Zr₂N₃ [I4̄3d] was studied in ML-r2SCAN meta-GGA, where its L* equals 56.7.
Within ML-r2SCAN meta-GGA, AlGa₄Ni₈ [P1̄] is found to have a L* of 77.2.
Ru₂ZrGa [P4/mmm] was studied in ML-r2SCAN meta-GGA, where its L* equals 75.0.
Within ML-r2SCAN meta-GGA, Sr₂Mg₈Al₃GaSn₃ [C2/m] is found to have a L* of 83.3.
TlAg8SnIr2Rh [Cm] was studied in ML-r2SCAN meta-GGA, where its L* equals 81.4.
Within ML-r2SCAN meta-GGA, La2AuZn4Ga3 [Immm] is found to have a L* of 79.5.
Within ML-r2SCAN meta-GGA, Y₉SiSnGeC [Pmmm] is found to have a L* of 72.6.
Within ML-r2SCAN meta-GGA, Li₃Ta₃Al₆Cu₂Pd₃₆ [I4₁md] is found to have a L* of 82.3.
La₅Cu₂Au₅ [C2/m] was studied in ML-r2SCAN meta-GGA, where its L* equals 80.2.
As₈Os₃Pd₂Rh₃Pb₄ [P4mm] was studied in ML-r2SCAN meta-GGA, where its L* equals 76.1.
Within ML-r2SCAN meta-GGA, Sc₂In₄CuIr₅ [F4̄3m] is found to have a L* of 78.8.
Sc₃CoPd [Fmmm] was studied in ML-r2SCAN meta-GGA, where its L* equals 76.0.
SrNiPtSi [P4/nmm] was studied in ML-r2SCAN meta-GGA, where its L* equals 76.8.
Within ML-r2SCAN meta-GGA, Hf₃ZrCo₂ [Pmc2₁] is found to have a L* of 76.6.
YRh₂LaGe [I4mm] was studied in ML-r2SCAN meta-GGA, where its L* equals 76.9.
YTi2GeO8 [Cmmm] was studied in ML-r2SCAN+U, where its L* equals 42.8.